Estimates for ideal, clean interfaces

formula  method  remark  work of separation per unit area [J/m^2]
Pm-3m LaB6(111) on a Pnma SrCaSi(101) substrate  ML-estimated r2SCAN+rVV10  this method failed a lab check: work of separation  1.29